Within ML-DFT-HSE06, a neutral S vacancy in Na2CdSnS4 (Pmn21) (S-rich) is found to have a formation energy of 1.87 eV.
Within ML-r2SCAN+rVV10, RaSbSe₂F (Pmn2₁) is found to have an estimated bandgap energy of 0.88 eV.
Within ML-DFT-r2SCAN, Fe₁₂Si₃Pt₆CN₂ (P1) is found to have a bulk modulus K of 198 GPa.
Cu hopping between interstitial positions in SrMgBeCuGe (Cm) (path: the easiest) was studied in ML-r2SCAN on a learned potential's paths, where its activation energy for migration equals 0.32 eV.